C18H22CuSi4O8S2 (space group P-1) | ML-r²SCAN+rVV10 | effective mass (holes) 12 mₑ